Estimated by a model fitted to DFT

crystal, space group, case, functional, remark, result
hafnon (HfSiO4), -, C on O's site next to interstitial K, ML-HSE06, shallow levels aren't counted, transition level above valence band (+1/0) 3.08 eV
Y2O3, -, "Cu atom at an interstitial site, q = +2, bixbyite", ML-estimated r2SCAN, -, diffusion barrier 0.87 eV
bulk hexagonal BN, -, complex of La replacing a B atom and substitutional N on the B sublattice, surrogate HSE06, shallow levels aren't counted, ε(-1/-2) measured down from the conduction band edge 0.39 eV
Y3Al5O12, Ia-3d, "Ru_i^+4, garnet", ML-HSE06, -, migration barrier 1.51 eV
α-Al2O3, R-3c, Li substituting for Al and the As_Al substitutional defect on neighbouring sites, ML-HSE06, -, binding energy with the Fermi level at mid-gap 1.61 eV
cubic C (carbon), Fd-3m, pair made of a vanadium substitutional and an Al substitutional, ML-estimated DFT-HSE06, -, binding energy (positive if they attract) (between neutral defects) 2.65 eV
InGaZnO4, P2/m, "complex of one Sr atom in place of a host Zn atom and Y at a site normally held by Zn at nearest-neighbour separation, an ordered alloy", ML-predicted HSE06, -, binding energy (positive if they attract) (Fermi level at the valence band's top) -0.14 eV
BAs, F-43m, "zirconium hopping via vacancies, zinc-blende, on B's site, paired with a vacancy of B, charge +2", ML-predicted r2SCAN, -, migration barrier 4 eV
β-Si3N4, -, Sr on Si's site next to interstitial Mn, ML-HSE06, -, neutral complex dissociation energy 4.48 eV
4H-SiC, -, Ga on C's site next to Ga on Si's site, ML-estimated HSE06, -, binding energy (positive if they attract) (Ga_C(0) + Ga_Si(-1) → Ga_C–Ga_Si(-1)) 0.24 eV
bulk 2H-MoS2, -, substitutional Ba on the Mo site immediately neighbouring substitutional P on the S site, surrogate HSE06, -, binding energy of the complex formed via Ba_Mo(0) + P_S(-1) + 2 h⁺ → Ba_Mo–P_S(+1) 1.31 eV
NiSi2, -, "Cu substituting Si and migrating via a Si vacancy, fluorite-type", ML-estimated r2SCAN, -, rate-limiting migration barrier 1.71 eV
silicon, -, substitutional N on the Si site paired with one F atom in place of a host Si atom at nearest-neighbour distance, ML-HSE06, shallow levels aren't counted, E(+1/0) − E_VBM 0.78 eV
ZrSiO4, I41/amd, 1NN complex of Li on the Si sublattice with the Zr vacancy, ML-predicted HSE06, shallow levels aren't counted, energy of the +1/0 transition above the valence band top 1.11 eV
rutile TiO2, -, Be at a site normally held by Ti as a nearest neighbour of Si on the Ti sublattice, ML-estimated HSE06, -, binding energy associated with Be_Ti(-2) + Si_Ti(0) → Be_Ti–Si_Ti(-2) 0.15 eV
monoclinic ZrO2, -, In substituting for Zr next to a Cr interstitial, ML-estimated HSE06, -, E_B (neutral) 3.87 eV
GaSb, -, "Ca_Ga + V_Ga complex in charge state -2, zinc-blende", estimated r2SCAN, -, migration enthalpy 1.98 eV
tetragonal GeO2, -, Mo_Ge-F_i complex, estimated HSE06, shallow levels aren't counted, 0/-1 level relative to the VBM 3.35 eV
cubic Sc2O3, -, nearest-neighbour pair of an extra C atom between lattice sites and C substituting for O, ML-HSE06, -, binding energy of the complex formed via C_O(+4) + C_i(+4) → C_O–C_i(+8) -2.31 eV
HfO2, Pca21, Cr_i interstitial paired with an O_i interstitial, surrogate HSE06, shallow levels aren't counted, transition level above valence band (+1/0) 2.67 eV
Si2N2O, Cmc21, nearest-neighbor pair of interstitial Cr and interstitial Be, ML-HSE06, -, defect-pair binding energy for Be_i(0) + Cr_i(+1) → Be_i–Cr_i(+1) 1.47 eV
β-Ga2O3, -, K_Ga-Mg_Ga pair, surrogate HSE06, shallow levels aren't counted, -1/-2 level relative to the VBM 1.91 eV
bixbyite In2O3, -, C on O's site next to interstitial Cl, surrogate HSE06, -, binding energy at E_F = mid-gap -1 eV
zinc-blende ZnS, F-43m, Cl on S's site next to K on Zn's site, ML-estimated HSE06, -, binding energy (positive if they attract) (Cl_S(+1) + K_Zn(-1) → Cl_S–K_Zn(0)) 0.86 eV
HfZrO4, Pc, "substitutional B on the Zr site paired with one K atom in place of a host Zr atom at nearest-neighbour distance, an ordered alloy", estimated HSE06, -, binding energy (positive if they attract) (B_Zr(0) + K_Zr(0) → B_Zr–K_Zr(0)) 2.16 eV
wurtzite GaN, -, C_N-Te_N pair, ML-estimated HSE06, -, binding energy for C_N(-1) + Te_N(+1) → C_N–Te_N(0) 0.63 eV
Rh, -, "interstitial F atoms, fcc", ML-estimated r2SCAN, -, activation energy for migration 0.78 eV
2H-WS2, P63/mmc, Re_W-O_i complex, ML-HSE06, -, binding energy (positive if they attract) (Fermi level at mid-gap) 0.23 eV
wurtzite AlN, P63mc, C substituting for N in the first coordination shell of the Fe interstitial, ML-predicted HSE06, -, binding energy (attraction positive) for C_N(+1) + Fe_i(+2) → C_N–Fe_i(+3) 1.27 eV
zinc-blende InP, F-43m, Na_In-Cu_i complex, estimated HSE06, shallow levels aren't counted, thermodynamic 0/-1 level above the valence band 0.15 eV
MgO, Fm-3m, single P atom replacing Mg paired with H at an interstitial site at nearest-neighbour distance, ML-predicted HSE06, shallow levels aren't counted, ε(+4/+2) measured down from the conduction band edge 4.42 eV
tetragonal SrTiO3, -, nearest-neighbor pair of Mn at a Ti site and Al in place of one Sr atom, surrogate HSE06, shallow levels aren't counted, transition level above valence band (+3/+2) 0.53 eV